Estimated by a model fitted to DFT

[surrogate r²SCAN+rVV10] P4/mbm Nb3B2(111) on P4/mbm V3B2(100): interface separation energy = 5.74 J m-2
[surrogate r²SCAN+rVV10] TiN(100) on top of Ge₂Sb₂Te₅(0001) (remark: this method failed a lab check: work of separation): interface separation energy = 0.61 J m-2